Machine-learning estimates, not calculations

[ML-estimated r2SCAN+rVV10] Bi2Te2Se(0001) covered by Mg(10-11) (remark: this method failed a lab check: work of separation): W_sep = 0.78 J/m^2